ML estimates (not simulated directly)

triclinic SnZrSrCaO₆ [P1̄, #2] by ML-DFT-r2SCAN => volume 13 Å³/atom
monoclinic ScSbS₃ [P2₁, #4] by ML-DFT-r2SCAN => volume 24 Å³/atom